Ag3Sn/diamond(111) by ML-r2SCAN with HSE06 band edges (remark: this method failed a lab check) => n-SBH 4.0 eV
Zr3Si2/In2AsP(110) by ML-r2SCAN with HSE06 band edges (remark: this method failed a lab check) => n-SBH -0.1 eV
HfPt3/Ge(001) by ML-r2SCAN with HSE06 band edges (remark: this method failed a lab check) => n-SBH 0.6 eV
Be/SiGe(110) by ML-r2SCAN with HSE06 band edges (remark: this method failed a lab check) => n-SBH 0.5 eV
TaAl3/4H-SiC(000-1) by ML-r2SCAN with HSE06 band edges (remark: this method failed a lab check) => n-SBH 2.2 eV
V3Pt/ZnO(10-10) by ML-r2SCAN with HSE06 band edges (remark: this method failed a lab check) => n-SBH -0.1 eV
Hf3Rh5 on 6H-SiC(0001) by ML-r2SCAN with HSE06 band edges (remark: this method failed a lab check) => n-SBH 1.2 eV
PtSn2 on ZnSe(001) by ML-r2SCAN with HSE06 band edges (remark: this method failed a lab check) => n-SBH 1.1 eV
HfH2/c-BN(110) by ML-r2SCAN with HSE06 band edges (remark: this method failed a lab check) => n-SBH 3.3 eV
TiCu2Al/BAs(001) by ML-r2SCAN with HSE06 band edges (remark: this method failed a lab check) => n-SBH 1.1 eV
ZrZn2/diamond(110) by ML-r2SCAN with HSE06 band edges (remark: this method failed a lab check) => n-SBH 4.2 eV
RhPb2/InGaP2(001) by ML-r2SCAN with HSE06 band edges (remark: this method failed a lab check) => n-SBH 1.0 eV